Estimated by a model fitted to DFT

ML-predicted HSE06 predicts that the nearest-neighbour pair of the Na-on-Hf substitution and a single Cr interstitial in polar orthorhombic HfO2 has a stabilization energy of the pair in Na_Hf(-2) + Cr_i(+3) → Na_Hf–Cr_i(+1) of 3.33 eV.

estimated HSE06 gives interstitial C next to interstitial Fe in 4H-SiC a binding energy (Fermi level at the valence band's top) of -0.28 eV.

estimated HSE06 predicts that Cu on Al's site next to interstitial N in α-Al2O3 has a complex binding energy for total charge 0 of 1.43 eV.

surrogate HSE06 gives Ta on Ga's site next to interstitial Li in wurtzite GaN [P63mc] a pair binding energy (Ta_Ga(+2) + Li_i(+1) → Ta_Ga–Li_i(+3)) of -0.83 eV.

ML-predicted HSE06 predicts that a complex of one P atom in place of a host Ga atom and Sn substituting for Ga at nearest-neighbour separation in zinc-blende GaAs has a binding energy of the complex formed via P_Ga(0) + Sn_Ga(+1) → P_Ga–Sn_Ga(+1) of 0.21 eV.